formula, space group, theory, bulk modulus B [GPa]
Sc2TiLiO, "P4/mmm, #123", ML-r2SCAN, 91
Hf19Zn8N12, "P-1, #2", ML-r2SCAN, 176
MnCGa, "P-6m2, #187", ML-r2SCAN, 142
Cs3Y7Th3Zr3CuTe10, "P4mm, #99", ML-r2SCAN, 43.8
MgBAsSe, "R3m, #160", ML-r2SCAN+rVV10, 80
SiB2Te, "I-42d, #122", ML-r2SCAN, 116
CoPd2Te2, "Ibam, #72", ML-r2SCAN, 108
Co2SnAs, "P21/m, #11", ML-r2SCAN+rVV10, 143
HfIr2Zn, "Pmmn, #59", ML-r2SCAN, 228
Ca2Sn9TeS11, "Fdd2, #43", ML-r2SCAN+rVV10, 42.0
barium titanium trisulfide (BaTiS3), "Pnma, #62", ML-r2SCAN+rVV10, 59
CaOs6Si4, "P-6m2, #187", ML-r2SCAN, 255
Ti12Ga5C8, P-6m2, ML-r2SCAN, 167
Y4SnS2, "Cmcm, #63", ML-r2SCAN+rVV10, 81
Co4Si2Ag4Hg3Pb3, "P21/m, #11", ML-r2SCAN, 71
La3Au2Sn4, C2/m, ML-r2SCAN, 68
Pt8Be, I4/mmm, ML-r2SCAN, 267
Zn3Ga3Al2, P-1, ML-r2SCAN, 70
TiSiNi2W2O12, "P21, #4", ML-r2SCAN+U, 187
Cr4HfSe8, "F-43m, #216", ML-r2SCAN, 51.4
Pt2AlSb, Pmmn, ML-PBEsol, 154
CrFe5P6Se12S12, "Cm, #8", ML-r2SCAN+U, 20.4
V3O2F6, P-1, ML-r2SCAN+U, 77
ordered V3Sn1.75Ge0.25W3, "R32, #155", ML-r2SCAN, 211